Estimates for ideal, clean interfaces

Within estimated r2SCAN+rVV10, Fm-3m ScAs(100) on a P6₃/mcm Zr₅Al₃C(10-10) substrate is found to have a work per unit area to separate the interface into two free surfaces of 2 J m-2. Pnma SrRuO₃(010) on a Fm-3m YSb(100) substrate was studied in estimated r2SCAN+rVV10, where its work per unit area to separate the interface into two free surfaces equals 2.6 J m-2. P63/mmc Ti2GaC(0001) on Pnma SnS(100) was studied in estimated r2SCAN+rVV10 (remark: this method failed a lab check: work of separation), where its work per unit area to separate the interface into two free surfaces equals 3.3 J m-2. P-42₁c Pd₄Se(001) on a Fd-3m Bi₂Ir₂O₇(100) substrate was studied in estimated r2SCAN+rVV10, where its work per unit area to separate the interface into two free surfaces equals 2.3 J m-2. Within estimated r2SCAN+rVV10, Pnma ZrGe(010) on Fm-3m ZrB12(110) is found to have a work per unit area to separate the interface into two free surfaces of 3.3 J m-2. Pnma Ni₂Si(100) on a P6/mmm HfB₂(11-20) substrate was studied in estimated r2SCAN+rVV10, where its work per unit area to separate the interface into two free surfaces equals 4.5 J m-2. Fm-3m Au(100) on a P-3m1 TiS₂(0001) substrate was studied in estimated r2SCAN+rVV10 (remark: this method failed a lab check: work of separation), where its work per unit area to separate the interface into two free surfaces equals 1.1 J m-2. Within estimated r2SCAN+rVV10, P6₃/mmc Mg(0001) on a Pm-3m TmAu(100) substrate is found to have a work per unit area to separate the interface into two free surfaces of 2.1 J m-2. Within estimated r2SCAN+rVV10, P6₃/mmc Nb₂GaC(0001) on a F-43m CdSe(111)A substrate (remark: this method failed a lab check: work of separation) is found to have a work per unit area to separate the interface into two free surfaces of 2.9 J m-2. Pm-3m Pd₃Sn(100) on a P-62m SrAs(10-10) substrate was studied in estimated r2SCAN+rVV10 (remark: this method failed a lab check: work of separation), where its work per unit area to separate the interface into two free surfaces equals 2.3 J m-2. R3m NiS(10-11) on a P6/mmm LaGa₂(0001) substrate was studied in estimated r2SCAN+rVV10, where its work per unit area to separate the interface into two free surfaces equals 3.2 J m-2. Within estimated r2SCAN+rVV10, P-3m1 PtTe2(0001) on F-43m CdSe(110) (remark: this method failed a lab check: work of separation) is found to have a work per unit area to separate the interface into two free surfaces of 0.3 J m-2. Within estimated r2SCAN+rVV10, Pbcn Mo₂C(010) on a P6₃/mmc Be(0001) substrate is found to have a work per unit area to separate the interface into two free surfaces of 4.2 J m-2. Within estimated r2SCAN+rVV10, Pm-3n Mo₃Ge(100) on an I4/mmm In(110) substrate is found to have a work per unit area to separate the interface into two free surfaces of 2.8 J m-2. Within estimated r2SCAN+rVV10, Fm-3m BaO(100) on a F-43m CdTe(110) substrate is found to have a work per unit area to separate the interface into two free surfaces of 0.5 J m-2. P6₃/mmc Ru(0001) on a P4/mmm NbIr(101) substrate was studied in estimated r2SCAN+rVV10, where its work per unit area to separate the interface into two free surfaces equals 5.1 J m-2. Fd-3m LaPt2(110) on P42/mnm MgSb2O6(100) was studied in estimated r2SCAN+rVV10 (remark: this method failed a lab check: work of separation), where its work per unit area to separate the interface into two free surfaces equals 2.6 J m-2. I4/mmm Rb₂HgO₂(001) on a R-3m CuGaO₂(01-12) substrate was studied in estimated r2SCAN+rVV10, where its work per unit area to separate the interface into two free surfaces equals 0.3 J m-2. Within estimated r2SCAN+rVV10, P63/mmc Sm(0001) on Fdd2 Sr3As4(010) (remark: this method failed a lab check: work of separation) is found to have a work per unit area to separate the interface into two free surfaces of 1.5 J m-2. TiN(001) on Ta-ended TaB2(0001) (aluminium diboride structure) was studied in estimated r2SCAN+rVV10 (remark: this method has passed no lab check, and failed one on pairs that react), where its reversible work per unit area to separate the interface into two free surfaces equals 2.8 J m-2. Fm-3m CdF₂(111) on a P3₁21 GaPO₄(0001) substrate was studied in estimated r2SCAN+rVV10, where its work per unit area to separate the interface into two free surfaces equals 0.9 J m-2. Pnma LaRhO₃(001) on a Pnma CaSnO₃(100) substrate was studied in estimated r2SCAN+rVV10, where its work per unit area to separate the interface into two free surfaces equals 3 J m-2. I41/amd Mo2N(100) on I4/mcm Co2B(101) was studied in estimated r2SCAN+rVV10, where its work per unit area to separate the interface into two free surfaces equals 3.9 J m-2. P-3m1 SiTe₂(01-11) on a Pm-3m ZrRu(110) substrate was studied in estimated r2SCAN+rVV10, where its work per unit area to separate the interface into two free surfaces equals 2.7 J m-2. Fm-3m ZrO₂(111) on a R-3m Ba₃P₂O₈(0001) substrate was studied in estimated r2SCAN+rVV10, where its work per unit area to separate the interface into two free surfaces equals 0.5 J m-2. Cmcm CaAg(001) on a P6₃/mmc Co(0001) substrate was studied in estimated r2SCAN+rVV10, where its work per unit area to separate the interface into two free surfaces equals 2.4 J m-2. P63/mmc Zr2InN(0001) on P-43n Ag3PO4(110) was studied in estimated r2SCAN+rVV10 (remark: this method failed a lab check: work of separation), where its work per unit area to separate the interface into two free surfaces equals 3.4 J m-2. Within estimated r2SCAN+rVV10, P63/m Nb3Se4(11-20) on P4/nmm LiOH(001) (remark: this method failed a lab check: work of separation) is found to have a work per unit area to separate the interface into two free surfaces of 0.2 J m-2. Within estimated r2SCAN+rVV10, P6₃/mmc Mo₂GaC(0001) on a Pm-3m HfIr₃(111) substrate is found to have a work per unit area to separate the interface into two free surfaces of 5.6 J m-2. Within estimated r2SCAN+rVV10, Fm-3m Ag(111) on Fm-3m Cu(110) is found to have a work per unit area to separate the interface into two free surfaces of 2.7 J m-2. Within estimated r2SCAN+rVV10, C2/m Ni₃Sn₄(100) on a Pnnm CrB₄(101) substrate is found to have a work per unit area to separate the interface into two free surfaces of 2.7 J m-2. Ibam SiSe₂(110) on a R-3m CdCN₂(01-12) substrate was studied in estimated r2SCAN+rVV10, where its work per unit area to separate the interface into two free surfaces equals 0.3 J m-2.